Machine-learning estimates, not calculations

With ML-HSE06, we obtain for a complex of substitutional beryllium on the aluminum sublattice and a chromium interstitial in α-Al2O3 a binding energy (positive if they attract) (between neutral defects) of 5.29 eV.
Calculations on the C_Zr-P_Zr pair in Hf0.5Zr0.5O2 in hafnia's polar orthorhombic form, with Hf and Zr in alternate (001) planes with ML-HSE06 yield a reaction energy gain for C_Zr(+2) + P_Zr(+1) → C_Zr–P_Zr(+3) of 1.21 eV.
Calculations on an extra, interstitial copper atom next to a N_i interstitial in diamond cubic Si with surrogate HSE06 yield a binding energy evaluated at mid-gap of 1.19 eV.
Calculations on Ga on Ge's site next to interstitial Be in hexagonal GeO2 with estimated HSE06 yield a pair binding energy at total charge +1 of 2.22 eV.